Neural-network predictions for possibly hypothetical materials (not calculations)

Calculations on the (20-1) surface of BaLaNi2GePd2 in C2 with ML-DFT-r2SCAN yield a work function of 2.5 eV.
With ML-DFT-r2SCAN, we obtain for a (11-22)-oriented surface of actinium aluminum gallium arsenide (AcAlGa2As) in P-6m2 a work function of 3.7 eV.